Machine-learning estimates for materials that may not exist

BaSrZr2O6 in P-1
functional: ML-r2SCANh
remark: without LO-TO splitting
ω_max(Γ): 773 cm-1

Nb2 O8 Sr1 Th1 in C2/c
functional: ML-r2SCAN
remark: without LO-TO splitting
ω_max(Γ): 817 cm-1

Y6MoO12 in R-3
functional: ML-r2SCANh
remark: without LO-TO splitting
ω_max(Γ): 783 cm-1

Ba3 O7 Ti2 in I4/mmm
functional: ML-HSE06
remark: without LO-TO splitting
ω_max(Γ): 621 cm-1